# Values estimated by a neural network for known or invented materials

Task: estimate the ML-r2SCAN+rVV10 result for Ti₅CrH₂₉C₂₉N₂O₈ (P-1).
Answer: elastic stiffness C11 43 GPa

Q: What does ML-r2SCAN+rVV10 give for Sn₃₁H₂₆F₂O₄S₂ (P1)?
A: The electron DOS mass mde is 1.78 m_e.